# Approximate values from a learned model

ML-DFT-HSE06 gives a native platinum interstitial in Sr2PtO4 (space group Pbam, #55) (remark: further charges may be stable) a (1+/0) defect level below the bottom of the conduction band of 1.37 eV.